Approximate values: calculated results with some random noise added.

Density functional theory with approximate r²SCAN puts the (0/-1) level relative to the valence band maximum for the Cl–vacancy complex (ClC–VSi) in 4H-SiC at about 1.73 eV.
We report the approximate HSE migration energy (Em) for three-dimensional transport for diffusion of the Cd_Zn-V_Zn complex in cubic ZnS (No. 216, zinc-blende, 2- charge state) as 1.57 eV.
We report the approximate r2SCAN+rVV10 reversible work per unit area to separate the interface into two free surfaces for the molybdenum dioxide (1̄01)–CuAu(101) interface as 1.09 J/m^2.
Next is a crystalline W₃MoC₄/hafnium oxide stack, with 2 O/nm² at the interface (remark: a learned potential made the glass), where approximate r²SCAN puts the unrelaxed work of separation at about 2.89 J/m^2.
Based on approximate dielectric-dependent hybrid+SOC, the conduction band offset ΔEc (positive if lower in BaTiO₃) for the interface of barium titanate with PbTi₀.₅Ge₀.₅O₃, pseudomorphic on BaTiO₃(001) (remark: this method failed a lab check: barrier for electrons) is estimated at 0.9 eV.
If approximate r²SCAN is used for diffusion of the Sr_Zr-V_Zr complex in monoclinic ZrO₂ (No. 14, monoclinic, 6- charge state) (remark: The guest and the vacancy have formal charges of one sign, so they may repel, and be kept together only by the definition), the resulting energy of the highest saddle point for an impurity jump is about 2.7 eV.
Modelling an interfacial P_Ge or P_Si defect in the Ge/Si(110) heterostructure (1.59×10¹⁴ per cm²) with approximate r²SCAN, one finds that the energy of the substitutional solute in the first atomic layer on the Ge side, relative to the primary interface site is about 0.1 eV.
According to approximate HSE, the E_seg (relative to bulk GaAs) for In in place of Al or Ga at the interface of Al0.25Ga0.75As on GaAs(001) (1.56×10¹⁴ per cm²) equals 0.0 eV.
